* monoclinic Sc7NbAl9Co2Ru5 in Pc, No. 7: ML-r2SCAN meta-GGA predicted band gap 0.0 eV
* monoclinic K8Pb3HgCl16 in C2/m, No. 12: ML-r²SCAN+rVV10 energy of formation -1.9 eV/atom